Estimates, from a fitted model

Columns: ML-estimated T_m [K]; ML-estimated highest phonon frequency [cm^-1]; ML-estimated indentation hardness [gigapascals]; ML-estimated coefficient of thermal conductivity [W/(m K)]; ML-estimated formation enthalpy [eV atom⁻¹]
Zr0.96Tc0.04Br3.23 = 820 271 1.23 1.01 -1.6
KS2 (I-42d) = 620 508 0.90 1.32 -0.79
C1 Sb1 = 1334 800 8.4 38.3 0.41
Br6 In1 Rb3 = 835 201 0.496 0.52 -1.7
Ge2 Rh1 = 1253 270 6.0 15.2 -0.41
orthorhombic As2 Os3 (Pnma, orthorhombic) = 1867 300 9.5 10.4 0.01
Ba1 Tl1 = 1107 70.5 0.57 13.0 -0.51
In9 La26 Ru8 = 1069 175 2.63 0.80 -0.48
TlGa$_{0.56}$Co$_{1.44}$Se$_2$ = 999 304 2.20 1.35 -0.38
cubic Mo1 S3 Sr1 (Pm$\bar{3}$m, cubic) = 1472 406 3.27 3.22 -1.4
Zn17Zr2 = 1189 254 4.89 28.1 -0.25
MgIr = 1762 308 3.69 102 -0.31
Cu5MgP (P4/mmm) = 1159 328 4.67 54 -0.20
ZrBr4 (I41/amd) = 618 280 0.70 0.89 -1.6
Ir1 O7 Ta2 = 1893 897 11.9 6.4 -2.4
EuTeBr = 1206 168 1.15 1.55 -1.8
I6 Pb5 Se2 = 793 126 0.469 0.367 -0.57
cubic Rb$_{1.36}$Cs$_{0.64}$TeBr$_6$ (Fm$\bar{3}$m, cubic) = 938 202 0.69 0.409 -1.2
NdLaO3 (Pnma) = 2474 570 6.1 2.14 -3.7
Cd4 In5 O12 Rb1 = 1684 619 6.2 4.00 -1.7
Ag3 Nb1 O4 = 1162 749 2.34 1.13 -1.3
AgCo2Sn = 1217 232 4.09 34.2 0.09
Ce1 Cr6 Ge6 = 1477 311 6.2 2.93 -0.28
C0.95F0.05Cl2.87 = 230 1078 0.77 1.53 -0.32
CaZn = 930 175 1.24 68 -0.24
Al5Pb3 (P63/mcm) = 645 273 1.69 11.7 0.06
Se1 V2 = 1892 317 5.0 6.9 -0.57
Rb3Ge60 = 840 300 4.91 10.6 0.00
Cu2 Er2 Se5 = 1363 222 2.02 1.13 -1.3
Er2 Pb5 Pd3 = 1126 164 2.22 12.1 -0.55
Mo$_{0.88}$Hf$_{0.12}$ = 2645 279 4.81 81 -0.07
H5 Mn1 O1 = 500 2965 1.82 2.83 -0.45